Output of a DFT surrogate for materials that may not exist.

[ML-r2SCAN+U] W6MgBa2O18 in No. 5 (remark: without LO-TO splitting): highest phonon wavenumber at q = 0 (without LO–TO splitting) = 863 cm⁻¹
[ML-r2SCAN meta-GGA] Pt13IrCo3Zn2 in No. 123 (remark: without LO-TO splitting): highest phonon wavenumber at q = 0 (without LO–TO splitting) = 232 cm⁻¹
[ML-r2SCAN meta-GGA] Ag5Sr6 in No. 71 (remark: without LO-TO splitting): highest phonon wavenumber at q = 0 (without LO–TO splitting) = 129 cm⁻¹
[ML-r2SCAN meta-GGA] Ga7BiGd24O48 in No. 8 (remark: without LO-TO splitting): highest phonon wavenumber at q = 0 (without LO–TO splitting) = 667 cm⁻¹
[ML-r2SCAN meta-GGA] In3Sc2LaN6 in No. 122 (remark: without LO-TO splitting): highest phonon wavenumber at q = 0 (without LO–TO splitting) = 656 cm⁻¹
[ML-r2SCAN meta-GGA] BaZn2S6 in Cmce (remark: without LO-TO splitting): highest phonon wavenumber at q = 0 (without LO–TO splitting) = 500 cm⁻¹
[ML-r2SCAN+rVV10] Y2CeNa3S6 in No. 12 (remark: without LO-TO splitting): highest phonon wavenumber at q = 0 (without LO–TO splitting) = 291 cm⁻¹
[ML-r2SCAN meta-GGA] In2CuLa in No. 12 (remark: without LO-TO splitting): highest phonon wavenumber at q = 0 (without LO–TO splitting) = 174 cm⁻¹
[ML-r2SCAN meta-GGA] BaMgNb2Se7 in Pnma (remark: without LO-TO splitting): highest phonon wavenumber at q = 0 (without LO–TO splitting) = 338 cm⁻¹
[ML-r2SCAN+U] MoCr2O6 in No. 60 (remark: without LO-TO splitting): highest phonon wavenumber at q = 0 (without LO–TO splitting) = 837 cm⁻¹
[ML-r2SCAN+U] Nb2FeSr3O9 in No. 164 (remark: without LO-TO splitting): highest phonon wavenumber at q = 0 (without LO–TO splitting) = 833 cm⁻¹
[ML-HSE06 hybrid DFT] ZrTiMg2LaN5 in No. 9 (remark: without LO-TO splitting): highest phonon wavenumber at q = 0 (without LO–TO splitting) = 775 cm⁻¹